Learned estimates of DFT results for real and hypothetical materials (not calculations)

[ML-r2SCAN+rVV10] a-SrO-SiO2-ZnO (38 mol% SiO2 and 13 mol% ZnO, balance SrO) (remark: a learned potential made the glass): Young's modulus = 64 GPa
[ML-DFT (r2SCAN)] AlCoMo (space group Cmcm): bulk modulus = 209 GPa
[an ML model of a dielectric-dependent hybrid+SOC] interface of Sr0.5Ca0.5TiO3 with AgNb0.25Sb0.75O3, pseudomorphic on LaGaO3(001) (remark: this method failed a lab check): hole barrier from the first layer into the second = -0.36 eV
[ML-r2SCAN+U] Mn3O12PdPt2 (space group C2/c) (remark: without LO-TO splitting): top optical phonon = 689 cm-1
[ML-r2SCAN+rVV10 with HSE06 band edges] SnSe(100) [Pnma]/MgTiO3(10-14) heterojunction: valence offset (film less substrate) = 3.74 eV
[ML-r2SCAN+rVV10 with HSE06 band edges] P-3m1 MgBr2(0001) on Pn-3m SiC2N4(100), fit 2: valence offset (film less substrate) = -0.10 eV
[ML-DFT (r2SCAN)] RbSe2Tb (space group R-3m), neutral V_Se defect, Se-rich: defect formation energy = 5.01 eV
[ML-DFT (r2SCAN)] InIrY (space group C2/m): energy of formation = -0.76 eV/atom
[an ML model of a dielectric-dependent hybrid+SOC] interface of KTaO3 with CaZrO3, pseudomorphic on BiAl0.25Sc0.75O3(001) (remark: this method failed a lab check): hole barrier from the first layer into the second = 0.24 eV
[ML-DFT (r2SCAN)] Au2Si2Sr (space group P4/nmm), neutral V_Si defect, Si-rich: defect formation energy = 0.46 eV
[ML-r2SCAN+rVV10] Ga(010) contact to 1L WSi2N4: unrelaxed work of separation = 0.26 J/m²
[ML-DFT (r2SCAN)] sodium lanthanum oxide (NaLaO2) (space group I41/amd), (101)-oriented surface: surface energy = 0.65 J/m2
[ML-DFT (r2SCAN)] W3La/a-SiO2 gate stack (remark: a learned potential made the glass): unrelaxed work of separation = 2.10 J/m²
[ML-r2SCAN+rVV10] Tl3GeF7 (space group Cm): hole mass = 1.90 m_e
[an ML model of a dielectric-dependent hybrid+SOC] interface of CaZr0.75Sn0.25O3 with LaAl0.5In0.5O3, pseudomorphic on PbZr0.25Hf0.75O3(001) (remark: this method failed a lab check): electron barrier from the first layer into the second = 0.20 eV
[ML-DFT (r2SCAN)] Cr2Rh8Zn (space group C2/m): energy of formation = -0.13 eV/atom
[ML-DFT (r2SCAN)] CoGaMgYZn3 (space group P4/nmm): plasma frequency = 3.79 eV
[ML-r2SCAN+rVV10] As10Cd3Ge3Sn2Zn2 (space group Pna21): estimated band gap = 0.24 eV
[ML-DFT (r2SCAN)] AlIn2N6Sr3Y(1-10) slab (space group P1): surface energy = 1.05 J/m2
[ML-r2SCAN+rVV10] BaSe4V (space group P21/c), temp. 300 K: isotopically pure lattice thermal conductivity = 0.81 W/(m K)
[ML-hybrid DFT (HSE06)] DyK2Sr7 (space group C2/c) (remark: 4f levels left out): estimated band gap = 0.00 eV
[ML-DFT (r2SCAN)] CrMnRu (space group Imma): plasma frequency = 3.63 eV
[ML-DFT (r2SCAN)] largely disordered Hf3Mo/a-HfO2 gate stack (remark: a learned potential made the glass; this method failed a lab check): effective work function = 3.55 eV
[an ML model of a dielectric-dependent hybrid+SOC] interface of β-(In0.125Ga0.875)2O3 with β-AlGaO3, pseudomorphic on β-Al0.25In0.25Ga1.5O3(001) (remark: this method failed a lab check): hole barrier from the first layer into the second = 0.08 eV
[ML-r2SCAN+rVV10] F12O4Ta3Tl2Y (space group P63/mmc): mean electron mass = 5.2 m_e
[ML-DFT (r2SCAN)] GeP2 (space group Pnma), (101) surface: ionization energy = 5.60 eV
[ML-DD-r2SCANH with spin-orbit coupling] CaCuGa2O4 (space group P-6m2): estimated band gap = 2.80 eV
[ML-r2SCAN+U] C21H24O11 (space group P1), H and C on each other's sites, charge: 0: energy to exchange two nearby atoms = 0.40 eV
[ML-r2SCAN+rVV10] two-layer HfTiS4 (remark: this method failed a lab check): work of separation = 0.291 J/m²
[ML-r2SCAN+rVV10] amorphous Sb8Sn8Se84 (remark: a learned potential made the glass): density = 4.61 g/cm³
[ML-hybrid DFT (HSE06)] CaO4Sr3 (space group Pmn21), Br_O defect (remark: further charges may be stable): transition level above valence band (+1/0) = 4.30 eV
[ML-HSE06+SOC] interface of ZnCdSe (Zn content 37.5%) with AlAsSb (Sb content 75%), pseudomorphic on AlAs0.4375P0.5625(001) (remark: this method failed a lab check): hole barrier from the first layer into the second = -1.31 eV